Estimated by a model fitted to DFT

estimated r2SCAN+rVV10 predicts that P63/mmc Ru(10-11) on P42/mnm ZnF2(101) (remark: this method failed a lab check: work of separation) has a work of separation of 1.16 J/m².
estimated r2SCAN+rVV10 gives Fm-3m Pt(111) on P63/mmc GaS(0001) (remark: this method failed a lab check: work of separation) a work of separation of 0.8 J/m².
estimated r2SCAN+rVV10 gives a Ta4N5 (100)/NbO (100) junction a work of separation of 3.22 J/m².
estimated r2SCAN+rVV10 predicts that an In (110)/SiO2 (101) (I-42d) junction (remark: this method failed a lab check: work of separation) has a work of separation of 1.54 J/m².